{"compound": "La2V3Fe4O15", "space_group": "P-1, No. 2", "method": "ML-r²SCAN+U", "shear modulus [GPa]": 51}